glassy Se-Sb-Te-Ge (29 at.% Sb, 18 at.% Te and 7 at.% Ge, balance Se) was studied in ML-r2SCAN+D3 (remark: a learned potential made the glass), where its formation energy equals -0.13 eV/atom.

Within ML-r2SCAN+D3, glassy Se-Sb-As (31 at.% Sb and 16 at.% As, balance Se) (remark: a learned potential made the glass) is found to have a formation energy of -0.11 eV/atom.

Within ML-r2SCAN+D3, amorphous As29Ga13Te54S4 (remark: a learned potential made the glass) is found to have a formation energy of -0.03 eV/atom.

Within ML-r2SCAN, glassy tantalum lanthanum aluminum oxide (La/(Ta+La+Al) = 0.27, Al/(Ta+La+Al) = 0.14) (remark: a learned potential made the glass) is found to have a formation energy of -3.18 eV/atom.